Estimated by a model fitted to DFT

Q: What does ML-r2SCAN+rVV10 give for the MnIr(110) (P4/mmm)/YCuO2(10-10) (P63/mmc) interface (remark: this method failed a lab check: work of separation)?
A: The W_sep is 2 J/m².

Task: estimate the ML-r2SCAN+rVV10 result for the Sn(110) (I41/amd)/BaZnO2(10-10) (P3121) interface (remark: this method failed a lab check: work of separation).
Answer: W_sep 1.1 J/m²

Q: What does ML-r2SCAN+rVV10 give for the TiAl3(001) (I4/mmm)/Cs2Se3(010) (Cmc21) interface (remark: this method failed a lab check: work of separation)?
A: The W_sep is 1.5 J/m².

Task: estimate the ML-r2SCAN+rVV10 result for the BN(110) (F-43m)/CdP2(110) (Pna21) interface.
Answer: W_sep 0.5 J/m²

Q: What does ML-r2SCAN+rVV10 give for P42/mnm TaO2(110) on P-3m1 MgAl2C2(0001) (remark: this method failed a lab check: work of separation)?
A: The W_sep is 1.6 J/m².

Q: What does ML-r2SCAN+rVV10 give for Co(0001) on KTaO3(110) (cubic perovskite structure) (remark: this method failed a lab check: a work of adhesion's change between two substrates)?
A: The W_sep is 1.1 J/m².

Task: estimate the ML-r2SCAN+rVV10 result for Sb2O3(100) covered by Pd(001) (remark: this method failed a lab check: a work of adhesion's change between two substrates).
Answer: W_sep 0.9 J/m²

Q: What does ML-r2SCAN+rVV10 give for F-43m NiMnSb(110) on F-43m GaAs(100) (remark: this method failed a lab check: work of separation)?
A: The W_sep is 1.8 J/m².